# Estimates from a network trained on simulations for possibly hypothetical materials (not calculations)

We ran ML-r²SCAN+rVV10 on TaZnTe4 (Pmn21, orthorhombic) and found that its predicted electronic band gap is 0.00 eV.